# Estimates from a network trained on simulations for materials that may not exist (not calculations)

non-crystalline Hf$_{31.7}$Y$_{7.9}$O$_{30.8}$N$_{29.6}$ by ML-r²SCAN with HSE06's shift (remark: a learned potential made the glass; this method failed a lab check) -> estimated E$_{g}$ (Tauc) 3.24 eV
non-crystalline germanium-tellurium-sulfur (4 at.% Ge, 14 at.% Te and 82 at.% S) by ML-r²SCAN with HSE06's shift (remark: a learned potential made the glass; this method failed a lab check) -> estimated E$_{g}$ (Tauc) 1.57 eV
non-crystalline Ta-Lu-O (cation ratio Ta:Lu = 73:27) by ML-r²SCAN with HSE06's shift (remark: a learned potential made the glass; this method failed a lab check) -> estimated E$_{g}$ (Tauc) 4.78 eV
amorphous Hf74Ta26 oxide by ML-r²SCAN with HSE06's shift (remark: a learned potential made the glass; this method failed a lab check) -> estimated E$_{g}$ (Tauc) 4.95 eV
non-crystalline La-Si-Al-O (cation ratio La:Si:Al = 57:22:21) by ML-r²SCAN with HSE06's shift (remark: a learned potential made the glass; this method failed a lab check) -> estimated E$_{g}$ (Tauc) 5.79 eV
non-crystalline Sr-Ti-Si-Nb-O (cation ratio Sr:Ti:Si:Nb = 35:29:28:8) by ML-r²SCAN with HSE06's shift (remark: a learned potential made the glass; this method failed a lab check) -> estimated E$_{g}$ (Tauc) 4.56 eV
amorphous Ta73B27 oxide by ML-r²SCAN with HSE06's shift (remark: a learned potential made the glass; this method failed a lab check) -> estimated E$_{g}$ (Tauc) 4.78 eV
non-crystalline Ba-In-Ga-O (cation ratio Ba:In:Ga = 71:18:11) by ML-r²SCAN with HSE06's shift (remark: a learned potential made the glass; this method failed a lab check) -> estimated E$_{g}$ (Tauc) 3.48 eV
amorphous La44Hf30Lu26 oxide by ML-r²SCAN with HSE06's shift (remark: a learned potential made the glass; this method failed a lab check) -> estimated E$_{g}$ (Tauc) 5.30 eV
non-crystalline indium-tin-germanium-selenium (43 at.% In, 11 at.% Sn, 4 at.% Ge and 42 at.% Se) by ML-r²SCAN with HSE06's shift (remark: a learned potential made the glass; this method failed a lab check) -> estimated E$_{g}$ (Tauc) 0.51 eV
amorphous Bi62B27Co11 oxide by ML-r²SCAN with HSE06's shift (remark: a learned potential made the glass; this method failed a lab check) -> estimated E$_{g}$ (Tauc) 3.44 eV
amorphous Ga39Si31La30 oxide by ML-r²SCAN with HSE06's shift (remark: a learned potential made the glass; this method failed a lab check) -> estimated E$_{g}$ (Tauc) 5.39 eV
non-crystalline Al$_{36.4}$Si$_{7.5}$O$_{29.2}$N$_{26.9}$ by ML-r²SCAN with HSE06's shift (remark: a learned potential made the glass; this method failed a lab check) -> estimated E$_{g}$ (Tauc) 4.54 eV
amorphous Nb78Al17W5 oxide by ML-r²SCAN with HSE06's shift (remark: a learned potential made the glass; this method failed a lab check) -> estimated E$_{g}$ (Tauc) 4.17 eV
amorphous La48Nb27Zr25 oxide by ML-r²SCAN with HSE06's shift (remark: a learned potential made the glass; this method failed a lab check) -> estimated E$_{g}$ (Tauc) 4.70 eV
amorphous In36Sn26Zn24W14 oxide by ML-r²SCAN with HSE06's shift (remark: a learned potential made the glass; this method failed a lab check) -> estimated E$_{g}$ (Tauc) 3.03 eV
non-crystalline germanium-antimony-tellurium-selenium (39 at.% Ge, 16 at.% Sb, 14 at.% Te and 31 at.% Se) by ML-r²SCAN with HSE06's shift (remark: a learned potential made the glass; this method failed a lab check) -> estimated E$_{g}$ (Tauc) 0.55 eV
non-crystalline niobium-arsenic-tellurium (32 at.% Nb, 6 at.% As and 62 at.% Te) by ML-r²SCAN with HSE06's shift (remark: a learned potential made the glass; this method failed a lab check) -> estimated E$_{g}$ (Tauc) 1.27 eV
non-crystalline germanium-silicon (19 at.% Ge and 81 at.% Si) by ML-r²SCAN with HSE06's shift (remark: a learned potential made the glass; this method failed a lab check) -> estimated E$_{g}$ (Tauc) 1.27 eV
amorphous Sn45Nb39Ta16 oxide by ML-r²SCAN with HSE06's shift (remark: a learned potential made the glass; this method failed a lab check) -> estimated E$_{g}$ (Tauc) 3.98 eV
non-crystalline La/Zn-doped SiO$_{2}$ (15 cation % La and 4 cation % Zn) by ML-r²SCAN with HSE06's shift (remark: a learned potential made the glass; this method failed a lab check) -> estimated E$_{g}$ (Tauc) 6.55 eV
non-crystalline Si-Na-O (cation ratio Si:Na = 60:40) by ML-r²SCAN with HSE06's shift (remark: a learned potential made the glass; this method failed a lab check) -> estimated E$_{g}$ (Tauc) 5.65 eV
non-crystalline indium-arsenic-tellurium (6 at.% In, 28 at.% As and 66 at.% Te) by ML-r²SCAN with HSE06's shift (remark: a learned potential made the glass; this method failed a lab check) -> estimated E$_{g}$ (Tauc) 0.69 eV
non-crystalline Sn-Zn-Ge-O (cation ratio Sn:Zn:Ge = 52:37:11) by ML-r²SCAN with HSE06's shift (remark: a learned potential made the glass; this method failed a lab check) -> estimated E$_{g}$ (Tauc) 2.31 eV
amorphous Ta90Nb10 oxide by ML-r²SCAN with HSE06's shift (remark: a learned potential made the glass; this method failed a lab check) -> estimated E$_{g}$ (Tauc) 4.53 eV
non-crystalline P-B-O (cation ratio P:B = 61:39) by ML-r²SCAN with HSE06's shift (remark: a learned potential made the glass; this method failed a lab check) -> estimated E$_{g}$ (Tauc) 7.58 eV
amorphous Sn59Zn30Ni11 oxide by ML-r²SCAN with HSE06's shift (remark: a learned potential made the glass; this method failed a lab check) -> estimated E$_{g}$ (Tauc) 2.22 eV
non-crystalline W-Si-Zr-Ge-O (cation ratio W:Si:Zr:Ge = 29:29:22:20) by ML-r²SCAN with HSE06's shift (remark: a learned potential made the glass; this method failed a lab check) -> estimated E$_{g}$ (Tauc) 4.49 eV
amorphous Sb10Ge10Se63Te17 by ML-r²SCAN with HSE06's shift (remark: a learned potential made the glass; this method failed a lab check) -> estimated E$_{g}$ (Tauc) 1.16 eV
non-crystalline Al$_{45}$O$_{30.3}$N$_{24.8}$ by ML-r²SCAN with HSE06's shift (remark: a learned potential made the glass; this method failed a lab check) -> estimated E$_{g}$ (Tauc) 4.19 eV
non-crystalline Sc-La-Te-O (cation ratio Sc:La:Te = 52:41:7) by ML-r²SCAN with HSE06's shift (remark: a learned potential made the glass; this method failed a lab check) -> estimated E$_{g}$ (Tauc) 4.52 eV
non-crystalline silver-germanium-tellurium-selenium (14 at.% Ag, 21 at.% Ge, 28 at.% Te and 37 at.% Se) by ML-r²SCAN with HSE06's shift (remark: a learned potential made the glass; this method failed a lab check) -> estimated E$_{g}$ (Tauc) 0.71 eV